Surrogate-model predictions

estimated r2SCAN+rVV10 predicts that the TiAl(101)/BaAu2P4(111) interface (remark: this method failed a lab check: work of separation) has a work of separation of 2.2 J/m².
estimated r2SCAN+rVV10 gives Fm-3m Rh(100) on Fm-3m ZrB12(100) a work of separation of 5.45 J/m².
estimated r2SCAN+rVV10 gives Os(0001)/Sn-terminated Ti2SnC(0001) (211 MAX structure) (remark: this method has passed no lab check, and failed one on pairs that react) a work of separation of 3.67 J/m².
estimated r2SCAN+rVV10 gives the TiN(100)/Pd3Te2(010) interface a work of separation of 1.47 J/m².
estimated r2SCAN+rVV10 predicts that the InF3(0001)/AgCoO2(0001) interface has a work of separation of 1 J/m².
estimated r2SCAN+rVV10 predicts that the VRh3(110)/Sr(10-10) interface has a work of separation of 2.87 J/m².
estimated r2SCAN+rVV10 predicts that P6422 TaSi2(10-11) on Cmcm TiSi2(021) has a work of separation of 2.95 J/m².
estimated r2SCAN+rVV10 gives the Pd16S7(110)/MoP(10-11) interface a work of separation of 3.11 J/m².
estimated r2SCAN+rVV10 predicts that I4/mcm Cr5B3(112) on R-3m LaCuO2(01-12) (remark: this method failed a lab check: work of separation) has a work of separation of 2.56 J/m².
estimated r2SCAN+rVV10 gives P-6m2 WN(10-10) on I4/mmm ZrAl3(101) a work of separation of 2.79 J/m².
estimated r2SCAN+rVV10 predicts that the Ho(0001)/CoSn2(110) interface has a work of separation of 2.99 J/m².
estimated r2SCAN+rVV10 predicts that the YGe3(010)/Sc2Te3(001) interface (remark: this method failed a lab check: work of separation) has a work of separation of 1.15 J/m².
estimated r2SCAN+rVV10 predicts that the NbIr(100)/KCl(100) interface (remark: this method failed a lab check: work of separation) has a work of separation of 0.62 J/m².
estimated r2SCAN+rVV10 gives Pm-3m VRh3(110) on Fm-3m CsH(100) (remark: this method failed a lab check: work of separation) a work of separation of 1.52 J/m².
estimated r2SCAN+rVV10 predicts that Pm-3m HoHg(110) on P-3m1 Ag2F(10-10) has a work of separation of 3.14 J/m².
estimated r2SCAN+rVV10 predicts that the ZnGeAs2(110)/BaCO3(001) interface has a work of separation of 0.32 J/m².
estimated r2SCAN+rVV10 gives the ZrB2(0001)/TbZn(111) interface a work of separation of 3.68 J/m².
estimated r2SCAN+rVV10 predicts that the Nb3Ge(110)/V2AlC(0001) interface has a work of separation of 4.44 J/m².
estimated r2SCAN+rVV10 predicts that R-3m PdCoO2(0001) on F-43m BN(111)B (remark: this method failed a lab check: work of separation) has a work of separation of 4.98 J/m².
estimated r2SCAN+rVV10 gives Pm-3m TlCl(100) on Cmcm InI(010) a work of separation of 0.24 J/m².
estimated r2SCAN+rVV10 gives the NbGa3(001)/ZnTe(110) interface (remark: this method failed a lab check: work of separation) a work of separation of 1 J/m².
estimated r2SCAN+rVV10 predicts that Pm-3m ScPt(111) on P6/mmm LaGa2(10-11) has a work of separation of 2.44 J/m².
estimated r2SCAN+rVV10 gives the NdSb(100)/MgTa2O6(100) interface (remark: this method failed a lab check: work of separation) a work of separation of 1.15 J/m².
estimated r2SCAN+rVV10 predicts that the Li3As(0001)/SnSe2(0001) interface has a work of separation of 0.53 J/m².
estimated r2SCAN+rVV10 predicts that the ZnTe(110)/Ba2BiSbO6(11-20) interface has a work of separation of 0.59 J/m².
estimated r2SCAN+rVV10 predicts that the LaSn3(110)/Rh2P(110) interface has a work of separation of 2.44 J/m².
estimated r2SCAN+rVV10 predicts that Ir(111) on GaN(11−20) (wurtzite structure) (remark: this method failed its lab check) has a work of separation of 2.23 J/m².
estimated r2SCAN+rVV10 predicts that the B(01-12)/HoN(100) interface has a work of separation of 3.35 J/m².
estimated r2SCAN+rVV10 gives I4/mcm Mo5Ge3(101) on R-3 ZnSnF6(01-12) (remark: this method failed a lab check: work of separation) a work of separation of 1.09 J/m².
estimated r2SCAN+rVV10 predicts that the Mo3Ga(110)/tetragonal BaTiO3(210) interface (remark: this method failed a lab check: work of separation) has a work of separation of 2.39 J/m².
estimated r2SCAN+rVV10 predicts that the Ti3Al(20-21)/hexagonal NbN(10-10) interface has a work of separation of 4.13 J/m².
estimated r2SCAN+rVV10 predicts that P63mc CdS(11-20) on F-43m ThNiSn(110) has a work of separation of 1.59 J/m².